Output of a DFT surrogate for materials that may not exist (not first-principles results):

Within ML-HSE, the (100) surface of InAl15C8S8 (space group C2) (from the bulk band edges) is found to have an ionization potential (IP) of 6.21 eV.

La5GeSi2 (space group Cccm) was studied in ML-r²SCAN, where its E<sub>form</sub> equals -0.71 eV atom⁻¹.

InYLa<sub>4</sub>Ca<sub>3</sub>Ba<sub>3</sub>O<sub>15</sub> (space group P2<sub>1</sub>/m) was studied in ML-HSE, where its predicted band gap equals 4.47 eV.

Within ML-r2SCAN+rVV10, osmium tetraphosphide (space group P-1) is found to have an average electron effective mass of 0.59 m₀.

Within ML-HSE06+D3, SnBi<sub>4</sub>S<sub>7</sub> (space group P-3m1) is found to have an E<sub>form</sub> of -0.38 eV atom⁻¹.

Zr on La's site in LaSiBO5 (space group P31) was studied in ML-r2SCAN with HSE06 band edges (remark: further charges may be stable), where its transition level ε(0/−) measured from the VBM equals 6.27 eV.

Fm-3m BaO(100) contacted by Im-3m K(110) was studied in ML-r2SCAN+rVV10 with HSE06 band edges (remark: this method failed a lab check), where its Schottky barrier to the conduction band equals 0.37 eV.

Within ML-r2SCAN+rVV10, Nb(110)/WSi<sub>2</sub>N<sub>4</sub> monolayer is found to have an unrelaxed work of adhesion of 0.46 J/m2.

Al<sub>4</sub>Au<sub>4</sub>Ca<sub>3</sub> (space group Immm) was studied in ML-r²SCAN, where its predicted band gap equals 0.00 eV.

Within ML-r2SCAN+rVV10 with HSE06 band edges, ZrTe<sub>2</sub>/BiOBr monolayer (remark: this method failed a lab check) is found to have a Schottky barrier to the conduction band of 0.13 eV.

C<sub>8</sub>H<sub>7</sub>ClO (space group Cc) was studied in ML-r2SCAN+rVV10, where its effective mass (holes) equals 7.5 m₀.

GaZnSnO<sub>x</sub> glass (Ga:Zn:Sn = 63:26:11) was studied in ML-r2SCAN+rVV10 (remark: a learned potential made the glass), where its Young's modulus E equals 112 GPa.